Machine-learned estimates follow: all values approximate what the named method would give, and none is a calculation or measurement. Some random noise has been added.

The dopant segregation energy (positive if the dopant prefers the semiconductor interior to every interface site) for a substitutional Se atom at the interface of VH2 on Si (001) (remark: an idealized interface), according to ML-estimated r2SCAN, is about -2.4 eV.
For the Bi_O–W_Ge pair in α-quartz germanium dioxide, the ML-estimated HSE06 binding energy of the complex (energy cost of separating the pair) for neutral pair from neutral constituents is 0.1 eV.
The table lists the ML-estimated HSE06 binding energy for neutral pair from neutral constituents (isolated defects minus complex) for a pair made of C substituting for O and N substituting for O in α-SnO as 0.18 eV.
For RuAl (110) deposited over Cl at 8.1 atoms per nm² on YOF (0001) (rhombohedral oxyfluoride type) (remark: this method failed a lab check: a work of adhesion's change between two substrates), the relaxed work of separation (impurity left on the energetically preferred surface) expected from ML-estimated r²SCAN+rVV10 is about 0.4 J m⁻².
In the ML-estimated r²SCAN+rVV10 description of TaN (001) (rock salt structure) covered first with an amount of N equivalent to 1/2 ML and then with Cr (110) (remark: this method has passed no lab check, and failed one on pairs that react), the relaxed work of separation (impurity left on the energetically preferred surface) is about 2.9 J m⁻².
ML-estimated HSE06 puts the complex binding energy (isolated defects minus complex) for neutral defects for Zr at an interstitial site complexed with F-site Cl in fluorite CaF$_{2}$ at about 0.0 eV.
System: an Ag–F defect pair (Ag_B–F_i) in zinc-blende BAs; functional: ML-estimated HSE06; binding energy E_b (> 0 is attractive) for neutral defects: 1.27 eV.
For an interface holding 6.9 Si atoms per square nanometre between Rh (001) and HfO2 (-111) (baddeleyite structure) (remark: not checked against measurements), the work of separation after relaxation at the ML-estimated r2SCAN level of theory is 1.1 J m⁻².
The ML-estimated r2SCAN value of the segregation energy (negative when the best interface site is more stable than a site inside the semiconductor) for a single S interstitial at the junction of TiB2 and Si (111) (remark: an idealized interface) is -1.5 eV.
Next is a complex of a single Sc atom replacing Te and an adsorbed Sc atom at nearest-neighbour separation in 1L MoTe2, where ML-estimated HSE06 puts the neutral-pair binding energy at 0.39 eV.
